At the ML-r2SCAN level, V12Ge3P (Pmmm, orthorhombic) shows a heat of formation of -0.48 eV/atom.
According to ML-HSE06, amorphous Si0.66Sc0.27La0.07O1.198N0.421 (remark: a learned potential made the glass) has an estimated band gap including tail states of 4.43 eV.
According to ML-r2SCAN, Sb4Al5 (C2/m, monoclinic) has an estimated bandgap of 0.00 eV.
According to ML-r2SCAN, CuK2OsO4 (I-4m2) has an estimated bandgap of 0.09 eV.
At the ML-r2SCAN level, Sr9Ca9La6Y6Zn20 (Pmm2) shows a heat of formation of -0.21 eV/atom.
At the ML-HSE06 level, AlIn26P27 (F-43m, cubic) shows an estimated bandgap of 1.59 eV.
According to ML-r2SCAN, the neutral V_Ca defect in Cu2La2CaO6 (I4/mmm, tetragonal) (Ca-rich) has a formation energy E_f of 6.89 eV.
According to ML-r²SCAN+rVV10, amorphous Ga24As9Zr40S27 (remark: a learned potential made the glass) has a Young's modulus (Y) of 95 GPa.
At the ML-r2SCAN level, AlSc6N (R-3, rhombohedral) shows a modulus of rigidity (G) of 42.9 GPa.
At the ML-r2SCAN level, BiAsO4 (C2/c) shows a r2SCAN electronic dielectric constant of 4.63.
According to ML-r2SCAN, K6Se2SO12 (Fddd) (remark: without LO-TO splitting) has a highest phonon wavenumber at q = 0 (without LO–TO splitting) of 1030 1/cm.
At the ML-r2SCAN level, RuNb2Si2 (P4/mbm, tetragonal) shows a heat of formation of -0.69 eV/atom.
At the ML model of a dielectric-dependent hybrid + SOC level, the NaSbO3–Sr0.5Pb0.5ZrO3 heterointerface (substrate: SrSnO3(001)) (remark: this method failed a lab check) shows a band offset VBM(NaSbO3) − VBM(Sr0.5Pb0.5ZrO3) of -1.42 eV.
According to ML-r²SCAN+rVV10, monolayer GaS on Pt(111) has a rigid work of separation of 0.82 J/m².
According to ML-r2SCAN, Rh2La2Si2P (C2/m, monoclinic) has a plasma energy ħω_p of 2.94 eV.
According to ML-r2SCAN, the MgNd2SiO6 (21-31) surface (R-3, rhombohedral) has a surface energy σ of 1.52 J/m².
According to ML-r2SCAN, the (201) surface of BaSr2As6 (Cmmm) has an electron work function of 3.50 eV.
At the ML-r2SCAN level, AlCaKSe3 (Pnma, orthorhombic) shows a heat of formation of -1.60 eV/atom.
At the ML-r²SCAN with HSE06's shift level, amorphous Ti52Pb48 oxide (remark: a learned potential made the glass; this method failed a lab check) shows an estimated Tauc gap energy ET of 3.50 eV.
At the ML-HSE06 level, the (012) surface of Sr2Ta3Nb3Br18 (P21) (from the bulk band edges) shows an E_vac − E_VBM of 5.24 eV.
At the ML model of a learned potential level, amorphous Ge22As11Si6Sb61 shows a ρ of 5.47 g/cm³.
At the ML-DD-RSH-CAM with spin-orbit coupling level, Ca4Zr3Ti3O16 (Pnnm) shows an estimated bandgap of 5.67 eV.
According to ML-r2SCAN, Ta5Si (Cmmm, orthorhombic) has a plasma energy ħω_p of 3.93 eV.
At the ML-r2SCAN level, Y8Cu8SiRh3 (Cmmm, orthorhombic) shows an estimated bandgap of 0.00 eV.
According to ML-r²SCAN+rVV10, NdK2P2S7 (P2_1/c, monoclinic) has a heat of formation of -1.23 eV/atom.
At the ML-r²SCAN+rVV10 level, the Fe3Te4 bilayer (remark: this method failed a lab check) shows an energy per unit area required to separate the layers of 0.386 J/m².
At the ML-r²SCAN on a learned potential's paths level, Nb migration by the vacancy mechanism in Ac3Nb2N5S2 (I4/mmm) (charge: 2, path: the easiest) shows a migration energy ΔEm of 2.66 eV.
According to ML-r²SCAN+rVV10, amorphous Sb41As16Se43 (remark: a learned potential made the glass) has a Young's modulus (Y) of 22.0 GPa.
At the ML-r2SCAN level, Ba7CaSn12O32 (Cm) shows a heat of formation of -2.27 eV/atom.
At the ML-r2SCAN level, Ga2ZnTa (Cmmm, orthorhombic) shows an estimated bandgap of 0.00 eV.
According to ML-r²SCAN with HSE06 band edges, the interface between YGa and AlGaAs2(110) (remark: this method failed a lab check) has an n-type Schottky barrier height of 0.68 eV.
According to ML-r²SCAN+rVV10 with HSE06 band edges, the Ta(110)/Sr-ended orthorhombic perovskite-type SrHfO3(101) interface has an n-type Schottky barrier height of 1.24 eV.